Predictions of a model fitted to DFT for known or invented materials (not calculations)

GaInCuAgTe₄ (I4̄, #82), Sn-on-In substitution (Sn(In)), in the growth regime where the defect forms most readily by ML-r²SCAN+rVV10 with HSE06 band edges (remark: further charges may be stable) -> formation energy (E_F = E_g/2) 0.63 eV
GaCuSe₂ (I4̄2d, #122), Ga on the Se site (Ga(Se)), in the growth regime where the defect forms most readily by ML-r²SCAN with HSE06 band edges (remark: further charges may be stable) -> formation energy (E_F = E_g/2) 2.32 eV
InP (F-43m), Sn on P's site, in the growth that favours it most by ML-r²SCAN+rVV10 with HSE06 band edges (remark: further charges may be stable) -> formation energy (E_F = E_g/2) 1.31 eV
TbKTe₂ (R3̄m, #166), Tb on the K site (Tb(K)), in the growth regime where the defect forms most readily by ML-r²SCAN+rVV10 with HSE06 band edges (remark: further charges may be stable) -> formation energy (E_F = E_g/2) -0.56 eV
Ba2TiO4 (P21/c), K on Ba's site, in the growth that favours it most by ML-r²SCAN with HSE06 band edges (remark: further charges may be stable) -> formation energy (E_F = E_g/2) -0.63 eV
CuSrSeF (P4/nmm, #129), Eu-on-Sr substitution (Eu(Sr)), in the growth regime where the defect forms most readily by ML-r²SCAN with HSE06 band edges (remark: further charges may be stable) -> formation energy (E_F = E_g/2) 0.23 eV
ordered AlSb₀.₂₅As₀.₇₅ (P4̄3m, #215), Mn-on-Al substitution (Mn(Al)), in the growth regime where the defect forms most readily by ML-r²SCAN+rVV10 with HSE06 band edges (remark: further charges may be stable) -> formation energy (E_F = E_g/2) 1.00 eV
ordered Zn₀.₅Mg₀.₅Te (Pmn2₁, #31), Mg self-interstitial (Mgᵢ), in the growth regime where the defect forms most readily by ML-r²SCAN+rVV10 with HSE06 band edges (remark: further charges may be stable) -> formation energy (E_F = E_g/2) 1.90 eV
CsKPdC2 (P41212), Ba on Cs's site, in the growth that favours it most by ML-r²SCAN with HSE06 band edges (remark: further charges may be stable) -> formation energy (E_F = E_g/2) 0.45 eV
CrCu₂O₃ (C2/m, #12), F-on-O substitution (F(O)), in the growth regime where the defect forms most readily by ML-r²SCAN+rVV10 with HSE06 band edges (remark: further charges may be stable) -> formation energy (E_F = E_g/2) 1.62 eV
Be₂BaSi₂O₇ (Pmn2₁, #31), P-on-Si substitution (P(Si)), in the growth regime where the defect forms most readily by ML-r²SCAN with HSE06 band edges (remark: further charges may be stable) -> formation energy (E_F = E_g/2) 0.21 eV
Sb₂TeSe₂ (R3m, #160), N-on-Te substitution (N(Te)), in the growth regime where the defect forms most readily by ML-r²SCAN+rVV10 with HSE06 band edges (remark: further charges may be stable) -> formation energy (E_F = E_g/2) 2.49 eV